CrZr₃S₈ (R-3m) by ML-r²SCAN+rVV10 (remark: without LO-TO splitting) → highest zone-center phonon 338 cm-1
NaBiTiO₄ (P2₁/c) by ML-r2SCAN meta-GGA (remark: without LO-TO splitting) → highest zone-center phonon 799 cm-1
KPdAsS₄ (P4₂/mnm) by ML-r²SCAN+rVV10 (remark: without LO-TO splitting) → highest zone-center phonon 458 cm-1
EuPtSb (Pnma) by ML-r2SCAN meta-GGA (remark: without LO-TO splitting) → highest zone-center phonon 172 cm-1
Ca₃Mg₃Cd₂P₃F₇ (P-1) by ML-r2SCAN meta-GGA (remark: without LO-TO splitting) → highest zone-center phonon 465 cm-1
Sr₉CdP₈ (P6₃/mmc) by ML-r²SCAN+rVV10 (remark: without LO-TO splitting) → highest zone-center phonon 388 cm-1
Sr₂Ta₃Al₂In₃O₁₄ (P-1) by ML-r²SCAN+U (remark: without LO-TO splitting) → highest zone-center phonon 924 cm-1
Mg₂Mn₆Fe₂AgB₇ (P3m1) by ML-r2SCAN meta-GGA (remark: without LO-TO splitting) → highest zone-center phonon 729 cm-1
Sc₃SbO₆ (R-3) by ML-HSE06 hybrid DFT (remark: without LO-TO splitting) → highest zone-center phonon 678 cm-1
NaLu₅Ti₂O₁₂ (Pbam) by ML-r²SCANh (remark: without LO-TO splitting) → highest zone-center phonon 807 cm-1
Eu₂PbSi₂O₇ (P-42₁m) by ML-r²SCAN+U (remark: without LO-TO splitting) → highest zone-center phonon 1013 cm-1
CsC₂AsH₆Se₂ (C2/c) by ML-r2SCAN meta-GGA (remark: without LO-TO splitting) → highest zone-center phonon 3104 cm-1